Estimates, from a fitted model

Columns: ML-estimated electron effective mass [m₀]; ML-estimated linear expansion coefficient [10⁻⁶ K⁻¹]; ML-estimated bandgap [electron volts]; ML-estimated enthalpy of formation [eV per atom]
CdSb<sub>2</sub>S<sub>4</sub>, 0.51 15.0 1.79 -0.41